Q: What does ML-DFT-r2SCAN give for tetragonal Li3PS4 (P-42_1c, #114)?
A: The hydrostatic d coefficient magnitude is 0.0 pC/N.

Task: estimate the ML-DFT-r2SCAN result for tetragonal LaMgNiGa2 (I-4m2, #119).
Answer: figure of merit ρλ along the optimal transport axis 12 ×10⁻¹⁶ Ω m²

Task: estimate the ML-r²SCAN+rVV10 result for hexagonal K2Zn2AsP (P-6m2, #187).
Answer: electron effective mass along c 0.3 m₀

Q: What does ML-DFT-r2SCAN give for VNb5Al2 (P-4m2)?
A: The elastic tensor component C66 is 44 GPa.

Q: What does ML-DFT-HSE06 give for CsRb3Na2Sb2 (P3m1)?
A: The estimated band gap with SOC is 0.7 eV.

Q: What does ML-DFT-r2SCAN give for monoclinic SiTa6S12 (P2_1/m, #11)?
A: The average volume per atom is 20 Å3/atom.

Q: What does ML-DFT-r2SCAN give for monoclinic YAs7 (P2_1/c, #14)?
A: The elastic tensor component C11 is 87 GPa.

Task: estimate the ML-DFT-r2SCAN result for rhombohedral Pd7P3 (R-3, #148).
Answer: R(450 nm) 44 %

Q: What does ML-r²SCAN+rVV10 with HSE06 band edges give for Sn at the Se position (Sn_Se) in orthorhombic Rb2Pd3Se4 (Fddd, #70) (in the growth limit that most favours this defect) (remark: further charges may be stable)?
A: The defect formation energy at the valence band maximum (q = -1) is 2.9 eV.

Q: What does ML-r²SCAN with spin–orbit coupling give for tetragonal Zn4O3F2 (P-4, #81)?
A: The SOC-induced valence-band spin splitting is 0.0 meV.

Task: estimate the ML-DFT-r2SCAN result for monoclinic ScRh3P2 (C2/m, #12).
Answer: interband imaginary permittivity ε″ at 3 eV 15

Q: What does ML-DFT-r2SCAN give for trigonal Mg3AlGa3IrPt4 (P31m, #157)?
A: The interband imaginary permittivity ε″ at 1.25 eV is 21.